These calculated values have been blurred a little, so none is exact.

The short answer is that the approximate HSE06 double donor level (+1/+2) below E_c for the As–As complex (As_B–As_B) in c-AsB is about 0.7 eV.
For the Ge–Y complex (Ge_La–Y_La) in hexagonal La2O3 (remark: Ge_La–Y_La(-1) has rearranged away from the named sites; the host may rearrange around Ge_La–Y_La(-1)), we find the approximate HSE06 transition level (-1/+1) below E_c to be 2.12 eV.
We report the approximate HSE06 donor level (0/+1) below E_c for the Ca–vacancy complex (Ca_Al–V_Al) in α-Al2O3 (R-3c, No. 167) (remark: Ca_Al–v_Al(+1) can rearrange into a lower defect; a lower state of Ca_Al–v_Al(+1) may be missing; Ca_Al–v_Al(0) can rearrange into a lower defect; Ca_Al–v_Al can rearrange into a lower defect) as 6.90 eV.
With the approximate HSE06 functional, the acceptor level (-1/0) below E_c for a lattice vacancy (V_C) in diamond (C) works out to about 3.22 eV.
The transition level (+1/+3) below E_c for the As–Si complex (As_Si–Si_i) in Si, according to approximate HSE06, is about 0.75 eV.
In the case of the Mg–C complex (Mg_C–C_i) in diamond (C) (remark: Mg_C–C_i(+1) has rearranged away from the named sites), the transition level (-1/+1) below E_c from approximate HSE06 is about 2.5 eV.
Within approximate HSE06, the triple acceptor level (-3/-2) below E_c for the Al–vacancy complex (Al_Ga–V_Ga) in β-Ga2O3 (remark: the host may rearrange around Al_Ga–v_Ga(-2); Al_Ga–v_Ga can rearrange into a lower defect) comes to about 2.44 eV.
For Li on the Be site (Li_Be) in wurtzite BeO (P63mc, No. 186), the donor level (0/+1) below E_c expected from approximate HSE06 is 9.17 eV.
The table lists the approximate HSE06 acceptor level (-1/0) below E_c for Li on the Al site (Li_Al) in AlN as about 4.85 eV.
The transition level (-3/-1) below E_c for Ta on Hf's site next to Y on Hf's site in HfO2 (Pca21) (remark: some electrons of Ta_Hf–Y_Hf(-3) may be the host's own), according to approximate HSE06, is about 0.48 eV.
The table lists the approximate HSE06 double acceptor level (-2/-1) below E_c for the Si–Zr complex (Si_Al–Zr_Al) in AlN (remark: the host may rearrange around Si_Al–Zr_Al(-1); the host may rearrange around Si_Al–Zr_Al(-2)) as about -0.1 eV.
In this work, the donor level (0/+1) below E_c for the In–H complex (In_Hf–H_i) in monoclinic HfO2 at the approximate HSE06 level is 4.8 eV.
The double acceptor level (-2/-1) below E_c obtained with approximate HSE06 for the La–La complex (La_Hf–La_Hf) in hafnon (HfO4Si) is about 6.11 eV.
Property: transition level (+3/+5) below E_c; system: the C–Y complex (C_O–Y_Hf) in HfO4Zr (Pc, No. 7, ordered mixed crystal) (remark: the host may rearrange around C_O–Y_Hf(+5); C_O–Y_Hf(+5) may not be converged; the host may rearrange around C_O–Y_Hf(+3)); approximate HSE06 value: 3.3 eV.
The approximate HSE06 data give the donor level (0/+1) below E_c for Lu on Hf's site next to Si on Hf's site in monoclinic HfO2 (P21/c) (remark: the host may rearrange around Lu_Hf–Si_Hf(+1)) as 5.11 eV.
For Sn on Zn's site next to a vacancy of Zn in wurtzite ZnO (P63mc), the approximate HSE06 donor level (0/+1) below E_c is about 1.84 eV.
